This document contains no calculations or measurements, only machine-learned estimates of what each named method would give. Some random noise has been added.

As for Ag(111) on orthorhombic perovskite-type LaScO3(001) with 3/4 ML of H where the two meet (remark: not checked against measurements), the relaxed separation work (lower of the values for leaving the impurity on the film or on the substrate) with surrogate r2SCAN comes out at 0.2 J/m2.
The short answer is that the surrogate r2SCAN film-substrate work of separation (including relaxation, with the impurity remaining on the surface where it is more stable) for the In(101)/tungsten carbide-type TaN(10-10) interface after the addition of a sheet density of 5.9e14 C atoms per cm² (remark: not checked against measurements) is 0.6 J/m².
When the Rh(001)/4H-type SiC(10-10) junction incorporating 12.9 atoms/nm² of F (remark: not checked against measurements) is treated with surrogate r2SCAN, the separation energy per unit area (after relaxation, impurity kept on the side that minimizes the energy) is 0.11 J/m².
The surrogate r2SCAN+rVV10 prediction for the relaxed work of adhesion of Ir(111) bonded to wurtzite-type GaN(10-10) with 1.2e15 Cl atoms per square centimetre in between (remark: this method failed its lab check) is 1.22 J/m².
As for the Rh(001)/MoN(10-11) (δ-MoN structure) stack with O at an areal density of 2.3 nm^-2 between the layers (remark: this method has passed no lab check, and failed one on pairs that react), the relaxed work of separation (impurity left on the energetically preferred surface) with surrogate r2SCAN+rVV10 comes out at 3.1 J/m².
Next is the Ru(0001)/Y2SiO5(-111) (X2 oxyorthosilicate structure) interface after the addition of H at a dose of 6.6e14 cm^-2 (remark: not checked against measurements), where surrogate r2SCAN puts the work of adhesion (energy per area to part the interface into relaxed surfaces, leaving the impurity where the energy is lower) at about 0.7 J/m².
Next is Ga(010) on AlF3(10-10) (rhombohedral trifluoride structure) with an amount of F equivalent to 0.42 ML trapped beneath the film (remark: not checked against measurements), where surrogate r2SCAN puts the film-substrate work of separation (including relaxation, with the impurity remaining on the surface where it is more stable) at 0.1 J/m².
For a system consisting of Cr(110) on Ta2C(0001) (anti-CdI2 structure) with a sheet density of 1.2e15 F atoms per cm² trapped beneath the film (remark: not checked against measurements), the surrogate r2SCAN interfacial work of separation (both surfaces relaxed, impurity retained by the one that binds it more strongly) is 1.13 J/m2.
Evaluating the work of adhesion (energy per area to part the interface into relaxed surfaces, leaving the impurity where the energy is lower) for Mg(0001)/W-ended tungsten carbide-type WC(0001) with 10.6 H atoms per square nanometre between film and substrate (remark: this method has passed no lab check, and failed one on pairs that react) with surrogate r2SCAN+rVV10 gives 1.5 J/m².
The surrogate r2SCAN+rVV10 functional places the relaxed adhesion energy (work per area to split the interface, minimized over which surface keeps the impurity) for an overlayer of Pd(001) on Sr-ended SrSnO3(010) (orthorhombic perovskite structure) with a sheet density of 1.2e15 F atoms per cm² at the buried interface (remark: this method failed a lab check: a work of adhesion's change between two substrates) at 2.0 J/m².
What does surrogate r2SCAN+rVV10 give for the film-substrate work of separation (including relaxation, with the impurity remaining on the surface where it is more stable) of the Tl(0001)/W2C(111) (ζ-Fe2N structure) boundary decorated with 11.5 Si atoms per square nanometre (remark: this method has passed no lab check, and failed one on pairs that react)? about 0.9 J/m².
For the Sn(100)/BaO(001) (rock salt structure) junction incorporating a sheet density of 4.4e14 F atoms per cm² (remark: not checked against measurements), surrogate r2SCAN gives the relaxed work of separation (impurity left on the energetically preferred surface) as 0.9 J/m².
In surrogate r2SCAN, the separation energy per unit area (after relaxation, impurity kept on the side that minimizes the energy) associated with Re-ended rhenium diboride-type ReB2(0001) covered first with F at a coverage of 1.14 ML and then with Sb(0001) (remark: not checked against measurements) is 0.7 J/m2.
The surrogate r2SCAN data give the relaxed work of separation (impurity left on the energetically preferred surface) for the RuAl(110)/rock salt-type NaCl(110) interface after the addition of N impurities at 9.1e14 cm⁻² (remark: not checked against measurements) as about 0.3 J/m2.
With the surrogate r2SCAN+rVV10 functional, the relaxed work of separation (cost per unit area of detaching the film, with the impurity on the more favourable face) for Ir(111) in contact with rutile-type RuO2(101) across an interface containing O at a dose of 1.3e15 cm^-2 (remark: this method has passed no lab check, and failed one on pairs that react) works out to about 0.9 J/m².
At the surrogate r2SCAN+rVV10 level, the relaxed separation work (lower of the values for leaving the impurity on the film or on the substrate) for the Cu(111)/MoO2(010) (tugarinovite structure) boundary decorated with a sheet density of 7.4e14 Si atoms per cm² (remark: this method has passed no lab check, and failed one on pairs that react) is 1.59 J/m².
